Predictions of a model fitted to DFT for materials that may not exist (not simulated directly)

compound; symmetry; theory; static ε_r
Fe5Li3Na2O10; No. 59; ML-r²SCAN+U and HSE06; 18.6
LiMg3Ti7PO16; P1; ML-r²SCAN+U+rVV10 and HSE06; 20.4
AsNiSO7H3; No. 62; ML-r²SCAN+U and HSE06; 5.95
Zn4HfCa5AsN9; No. 23; ML-r2SCAN meta-GGA; 18.7
Li4TeO5; P-1; ML-r²SCANh; 14.1
PtNa2Se2; No. 36; ML-r2SCAN meta-GGA; 11.4
Li2Te·2H2O; Cmmm; ML-r²SCAN and r²SCAN+rVV10; 7.0
VInMgS4; No. 74; ML-r²SCAN and HSE06; 11.8
CuIrF6; R-3; ML-r²SCAN+U and HSE06; 6.27
ScBiSe3; No. 160; ML-r²SCAN and r²SCAN+rVV10; 29.7
CdSO4 (anhydrous cadmium sulfate); No. 216; ML-r²SCAN0; 4.28
PdTeO3; No. 11; ML-r²SCAN and r²SCAN+rVV10; 9.7